Machine-learning estimates, not calculations

[estimated HSE06] 4H-SiC (No. 186), (Zn_Si + Ga_C) complex (remark: shallow levels aren't counted): acceptor ionization energy (0/-1) = 1.25 eV
[ML-HSE06] corundum (Al2O3), (N_i + Ge_Al) complex (remark: shallow levels aren't counted): transition level ε(0/-2) measured from the VBM = 5.92 eV
[ML-HSE06] diamond cubic Si (Fd-3m), P on Si's site next to interstitial vanadium (V, which isn't a vacancy) (remark: shallow levels aren't counted): transition level ε(+2/+1) measured from the VBM = 0.49 eV
[ML-predicted HSE06] C (No. 227), (F_i + C_i) complex (remark: shallow levels aren't counted): transition level ε(+1/0) measured from the VBM = 0.2 eV
[ML-HSE06] 2H-WS2, (V_S + Al_W) complex (remark: shallow levels aren't counted): transition level ε(-1/-2) measured from the VBM = 0.5 eV
[ML-predicted HSE06] monoclinic HfO2 (P21/c), W on Hf's site next to interstitial Na (remark: shallow levels aren't counted): transition level ε(+2/+1) measured from the VBM = 3.27 eV
[ML-predicted HSE06] AlN, (K_i + V_N) complex (remark: shallow levels aren't counted): transition level ε(+2/+1) measured from the VBM = 3.21 eV
[ML-predicted HSE06] cubic In2O3, (Mo_In + Be_In) complex (remark: shallow levels aren't counted): transition level ε(+2/+1) measured from the VBM = 2.06 eV